Properties predicted by machine learning for real and hypothetical materials (not first-principles results).

Calculations on BiOCl monolayer on a HfTe₂ electrode with ML-r2SCAN+rVV10 yield a Wad (unrelaxed) of 0.2 J m-2.
With ML-r²SCAN, we obtain for zinc dissolved at low concentration in hafnium (space group #194) a solution enthalpy referenced to the pure solute element of 0.0 eV.
Calculations on BiRuCl₇ (space group #87) with ML-r2SCAN+rVV10 yield a formation enthalpy of -0.9 eV per atom.
Calculations on yttrium pentaphosphate (space group #15) with ML-r²SCAN yield a mh of 11 m_0.
Calculations on the (100) facet of Ta₄GeB (space group #62) with an ML model of the study of adsorption in HSE06 (starting from r2SCAN's structures) yield a HSE06 adsorption energy of H of -1.3 eV.
With ML-r2SCAN+rVV10, we obtain for the BaZrO₃(110) [Pm-3m]/LaTaO₄(100) [P2₁/c] interface (remark: this method failed a lab check) an ideal work of separation (W_sep) of 1.4 J m-2.
Calculations on O vacancy in ZnAl2O4 (space group Imma) with ML-r2SCAN with HSE06 band edges (remark: further charges may be stable) yield a (+1/0) thermodynamic transition level above the valence band edge of 2.9 eV.
With ML-r²SCAN, we obtain for C10H14Cu2N4O8 (space group P-1) an isotopically pure average lattice thermal conductivity at room temperature (r2SCAN, BTE) of 1.8 W/m·K.